ML estimates for materials that may not exist:

Task: estimate the ML-r²SCAN result for intermetallic Tc2AgPdPt2 [P4/mbm].
Answer: Pugh's ratio B/G 2.6

Q: What does ML-r2SCAN+rVV10 give for C11H19NO6 [P-1]?
A: The Pugh's ratio B/G is 2.2.

Q: What does ML-r2SCAN+U give for barium cadmium iridium oxide (Ba2CdIrO6) [P-1]?
A: The Pugh's ratio B/G is 3.4.

Task: estimate the ML-r²SCAN result for HfLaO3F [Cc].
Answer: Pugh's ratio B/G 2.2

Task: estimate the ML-r²SCAN result for hafnium iron cobalt germanide (HfFeCoGe2) [I-4m2].
Answer: Pugh's ratio B/G 2.4

Q: What does ML-r²SCAN give for scandium niobium oxide (ScNbO3) [C2/m]?
A: The Pugh's ratio B/G is 2.3.

Q: What does ML-r²SCAN give for zinc cobalt nitride (Zn2CoN3) [Cmc2_1]?
A: The Pugh's ratio B/G is 2.8.

Task: estimate the ML-r²SCAN result for intermetallic MnVAl2 [P4/mmm].
Answer: Pugh's ratio B/G 1.3

Task: estimate the ML-r²SCAN result for VCu2Au [Cmcm].
Answer: Pugh's ratio B/G 2.8

Q: What does ML-r²SCAN give for tantalum chromium silicide (Ta2CrSi2) [P4/mbm]?
A: The Pugh's ratio B/G is 1.6.

Q: What does ML-r²SCAN give for ordered Cs0.5K0.5Mg4As1.5P1.5 [P3m1]?
A: The Pugh's ratio B/G is 1.6.

Q: What does ML-r²SCAN give for dysprosium indium selenide (Dy2InSe) [Cmcm]?
A: The Pugh's ratio B/G is 1.8.